Calculated results with some random noise added

* m-HfO$_2$, Sc–La defect pair (Sc$_{Hf}$–La$_{Hf}$): approximate HSE06 hybrid DFT (remark: the host may rearrange around La_Hf–Sc_Hf(+1); a lower state of La_Hf–Sc_Hf(+1) may be missing; the host may rearrange around La_Hf(+2); the host may rearrange around Sc_Hf(+1)) binding energy (energy cost of separating the pair) for Fermi level at the host's own trapped hole's level 1.42 eV
* zinc-blende BN, interstitial La (La$_{i}$) diffusion, 3+ charge state: approximate r2SCAN meta-GGA (remark: In r2SCAN a form with the displaced host atom further from the guest, or the host further rearranged, lies up to 1.0 eV below the lowest compact form) E$_{mig}$ for 3D diffusion 3.81 eV
* diamond cubic Si (Fd-3m), Bi on Si's site next to interstitial H: approximate HSE06 hybrid DFT binding energy (energy cost of separating the pair) for n-type limit, E$_F$ = E$_c$ 1.73 eV
* monoclinic ZrO$_2$ (P2$_1$/c), Sr–C defect pair (Sr$_{Zr}$–C$_{O}$): approximate HSE06 hybrid DFT (0/1-) acceptor level above the valence band 3.57 eV
* 4H-SiC, pair made of substitutional vanadium on the Si site and substitutional F on the C site: approximate HSE06 hybrid DFT (3+/2+) triple donor level above the valence band 0.25 eV
* alpha-quartz SiO2 (P3221), C on O's site next to Mg on Si's site: approximate HSE06 hybrid DFT (remark: C_O–Mg_Si(-3) may not be converged) binding energy (energy cost of separating the pair) for C$_{O}$′ + Mg$_{Si}$′′ ⇌ (C$_{O}$–Mg$_{Si}$)′′′ -2.34 eV
* α-Al$_2$O$_3$, Hf–Ga defect pair (Hf$_{Al}$–Ga$_{Al}$): approximate HSE06 hybrid DFT binding energy (energy cost of separating the pair) for Ga$_{Al}^{×}$ + Hf$_{Al}$′ ⇌ (Ga$_{Al}$–Hf$_{Al}$)′ 1.65 eV
* wurtzite ZnO, interstitial Pd (Pd$_{i}$) diffusion, neutral charge state: approximate HSE06 hybrid DFT E$_{mig}$ for 3D diffusion 0.68 eV
* rock-salt MgO, Ti–Sc defect pair (Ti$_{Mg}$–Sc$_{Mg}$): approximate HSE06 hybrid DFT binding energy (energy cost of separating the pair) for E$_F$ = E$_v$ + E$_g$/2 -0.56 eV
* ordered Hf$_{0.5}$Zr$_{0.5}$O$_2$ (Pc), vacancy–Ta defect pair (V$_{Hf}$–Ta$_{Hf}$), chemically ordered alloy: approximate HSE06 hybrid DFT (remark: the host may rearrange around Ta_Hf–v_Hf(0); v_Hf(0) can rearrange into a lower defect; the host may rearrange around v_Hf(0); v_Hf can rearrange into a lower defect) binding energy (energy cost of separating the pair) for neutral pair from neutral constituents 3.05 eV
* wurtzite AlN, Mg–Li defect pair (Mg$_{Al}$–Li$_{Al}$): approximate HSE06 hybrid DFT (1-/2-) double acceptor level above the valence band 1.7 eV
* zinc-blende GaAs, V$_{As}$-mediated Te$_{As}$ diffusion, 2- charge state: approximate r2SCAN meta-GGA E$_{mig}$ for 3D diffusion 3.34 eV
* rhombohedral LaAlO3 (R-3c), vacancy of La next to interstitial H: approximate HSE06 hybrid DFT (remark: the host may rearrange around v_La–H_i(0)) binding energy (energy cost of separating the pair) for neutral pair from neutral constituents 7.17 eV
* ordered crystalline InGaZnO$_4$, interstitial Ti (Ti$_{i}$) diffusion, 4+ charge state: approximate r2SCAN meta-GGA (remark: In r2SCAN a form with the displaced host atom further from the guest, or the host further rearranged, lies up to 0.9 eV below the lowest compact form) migration barrier along [0 1 0] 1.34 eV
* HfSiO$_4$ (I4$_1$/amd), Y–Al defect pair (Y$_{Hf}$–Al$_{Si}$): approximate HSE06 hybrid DFT (1-/2-) double acceptor level above the valence band 1.7 eV
* wurtzite GaN, Mn–Al defect pair (Mn$_{Ga}$–Al$_{Ga}$): approximate HSE06 hybrid DFT (1+/0) donor level above the valence band 0.84 eV